Crystal	Method	Remark	Contact angle [degrees]
Bi(0001) on Mo5Si3(101) (W5Si3 type)	ML-r²SCAN+rVV10	this method failed a lab check	0
RuAl(110) on LiCl(110) (rock salt type)	ML-r²SCAN+rVV10	this method failed a lab check	141
Os(0001) on IrSi(010) (MnP structure)	ML-r²SCAN+rVV10	this method failed a lab check	76
Fe(110) on LiTaO3(11−20) (lithium niobate structure)	ML-r²SCAN+rVV10	this method failed a lab check	110
Pd(001) on Li-terminated LiAlO2(101) (γ-LiAlO2 type)	ML-r²SCAN+rVV10	this method failed a lab check	126
Pb(111) on LaOCl(001) (matlockite type)	ML-r²SCAN+rVV10	this method failed a lab check	115
Pt(001) on Ti-ended Ti5Si3(10−11) (Mn5Si3 structure)	ML-r²SCAN+rVV10	this method failed a lab check	2
Cu(001) on MgO(001) (rock salt type)	ML-r²SCAN+rVV10	this method failed a lab check	127
Rh(001) on PbWO4(001) (scheelite type)	ML-r²SCAN+rVV10	this method failed a lab check	128
Mo(110) on W-terminated W2B(001) (CuAl2 type)	ML-r²SCAN+rVV10	this method failed a lab check	38
Au(001) on PdCoO2(01−12) (delafossite type)	ML-r²SCAN+rVV10	this method failed a lab check	84
Ir(001) on Mo2N(100) (anti-anatase type)	ML-r²SCAN+rVV10	this method failed a lab check	67